Estimated by a model fitted to DFT

Within estimated HSE06, substitutional Be on the W site immediately neighbouring Sb at a site normally held by W in tungstenite (WS2) (P63/mmc) is found to have a binding energy for all-neutral constituents of 0.52 eV.

In on Si's site next to interstitial Cr in SiGe, ordered as zinc blende (the real alloy is random) was studied in surrogate HSE06, where its complex binding energy, In_Si(-1) + Cr_i(+2) → In_Si–Cr_i(+1) equals 0.81 eV.

Within ML-estimated HSE06, C on O's site next to interstitial Ni in theta-Al2O3 (remark: shallow levels aren't counted) is found to have a location of ε(+2/+1) above the valence band edge of 2.21 eV.

The nearest-neighbour pair of an empty Si lattice site and Zn occupying one C site in 3C-SiC was studied in surrogate HSE06, where its binding energy for E_F pinned at mid-gap equals 4.07 eV.

Within ML-estimated HSE06, a substitutional sulfur impurity at the oxygen site paired with interstitial vanadium in monoclinic ZrO2 (#14) is found to have a binding energy of the complex (S_O[0] + vanadium_i[1+] -> (S_O-vanadium_i)[1+], > 0 is attractive) of 0.41 eV.

Within ML-HSE06, the 1NN complex of an extra Si atom between lattice sites with one Na atom in an interstitial position in alpha-quartz SiO2 (P3221) is found to have a stabilization energy of the pair in Na_i(+1) + Si_i(+2) → Na_i–Si_i(+3) of -1.74 eV.

The W_In substitutional defect with As occupying one In site as its nearest neighbour in zinc-blende InP was studied in estimated HSE06, where its Fermi-level-dependent binding energy at the conduction band's bottom equals 0.4 eV.

Lutetium at an indium site next to an extra, interstitial oxygen atom in crystalline InGaZnO4, with Ga and Zn ordered in rows was studied in ML-estimated HSE06, where its complex binding energy with E_F at the valence band's top equals 0.56 eV.